| Crystal | Space group | Case | Theory | Monoisotopic lattice thermal conductivity [W/(m K)] |
|---|---|---|---|---|
| Hf₈V₃Cd₄FeO₂₄ | Fddd | for T = 300 K | ML-r2SCAN+U | 4.2 |